The point defect Cl_O in Ag2InGaO4 in P-3m1 was studied in ML-r²SCAN with HSE06 band edges (remark: further charges may be stable), where its (0/+) CTL above the VBM equals 1.68 eV.
Cu3TaTe4 (copper tantalum telluride) in Fmm2 was studied in ML-r²SCAN+rVV10, where its bulk modulus B0 equals 37.9 GPa.
Cs4RbK3F8 in R-3m was studied in ML-r²SCAN, where its effective hole mass equals 3.5 mₑ.
Within ML-r²SCAN+rVV10, Hg and Be on each other's sites in HgBe2Se3 in Cc (charge: 0) is found to have a swap energy ΔE_swap for two nearby atoms of 0.19 eV.
Within ML-r²SCAN, W2B on AlP(110) is found to have an interface energy of 2.04 J/m^2.
Within ML-r²SCAN+rVV10 with HSE06 band edges, monolayer BiOCl on ZrSiTe (remark: this method failed a lab check) is found to have a Schottky barrier to the conduction band of 0.21 eV.
melt-quenched amorphous Hf-Ti-Ta-Si-O (cation ratio Hf:Ti:Ta:Si = 61:22:11:6) was studied in ML-r²SCAN (remark: a learned potential made the glass), where its zero-frequency dielectric constant equals 19.3.
Within ML-r²SCAN, SrZnSi2O6 in C2/c is found to have an effective hole mass of 3.3 mₑ.
Within ML-r²SCAN+rVV10, a dilute solid solution of aluminum in Bi (elemental bismuth) in R-3m is found to have an impurity solution energy relative to its pure element of 0.83 eV.
a Ni2Au(110) slab in I41/amd was studied in ML-r²SCAN, where its r²SCAN adsorption energy of H equals -0.49 eV.
Within ML-r²SCAN+rVV10, amorphous Si83Ca9W8 oxynitride with 79% N (remark: a learned potential made the glass) is found to have a per-atom formation energy of -1.43 eV/atom.
Within ML-r²SCAN+rVV10, P63/mmc Hf(10-10) on P-43m Cu3NbSe4(100) (remark: this method failed a lab check) is found to have a work of separation (WoS) of 2.33 J/m^2.
a crystalline HfMg gate on ZrO2, with 4.5 interfacial O atoms per nm² was studied in ML-r²SCAN (remark: a learned potential made the glass; this method failed a lab check), where its effective work function equals 3.46 eV.
Within ML-r²SCAN+rVV10, I-42m Cu2ZnGeS4(001) with a P63/mmc WSe2(0001) overlayer (remark: this method failed a lab check) is found to have a work of separation (WoS) of 0.43 J/m^2.
Within ML-r²SCAN, Fe2GaGe in P4332 is found to have an elastic shear modulus of 63 GPa.
Within ML-r²SCAN with HSE06 band edges, interstitial Ni in NiMoO4·H2O in C2/c (remark: further charges may be stable) is found to have a (0/+) CTL above the VBM of 3.28 eV.
Ru diffusing interstitially in Ru2MnGa in Fm-3m (path: the easiest) was studied in ML-r²SCAN on a learned potential's paths, where its barrier height for migration equals 0.52 eV.
ErHgCr in R3 was studied in ML-PBEsol, where its ρ(300 K) equals 108 μΩ-cm.
TlYNi2O7 in Imma was studied in ML-r²SCAN+U and HSE06, where its electronic part of the relative permittivity (εel) equals 8.4.
Within ML-HSE06, a C16H19NO4(001) slab in P1 (from the bulk band edges) is found to have an E_vac − E_VBM of 5.83 eV.
a ZnxCd1−xTe (x = 0.0625)/CdxMg1−xTe (x = 0.75) heterostructure, (001) orientation, at the in-plane lattice constant of CdTe was studied in ML-HSE06 + spin-orbit coupling (remark: this method failed a lab check), where its valence band offset ΔEv (positive if lower in Cd0.75Mg0.25Te) equals 0.16 eV.
Nb5Al3N8 in Fm-3m was studied in ML-r²SCAN, where its bulk modulus B0 equals 302 GPa.
a Ba3Mo gate on Al2O3 was studied in ML-r²SCAN (remark: a learned potential made the glass), where its unrelaxed Wad equals 2.42 J/m^2.
Within ML-r²SCAN+rVV10, amorphous Hf44Al34Zr22 oxide (remark: a learned potential made the glass) is found to have a per-atom formation energy of -3.56 eV/atom.